Output of a DFT surrogate for possibly hypothetical materials

1. YIrGa2 (Cmcm, orthorhombic): ML-r2SCAN reflectance (λ = 450 nm) 46.7 %
2. Sr5As2O2 (Fmmm): ML-r2SCAN+rVV10 predicted direct-gap volume deformation potential a_V -2.31 eV